Crystal & Method & Remark & VBO (GaAs − In$_{0.875}$Ga$_{0.125}$As$_{0.6875}$P$_{0.3125}$) [eV] \\
\hline
GaAs/In$_{0.875}$Ga$_{0.125}$As$_{0.6875}$P$_{0.3125}$ heterostructure grown on InP(001) & ML-HSE06 + SOC & this method failed a lab check & 0.2 \\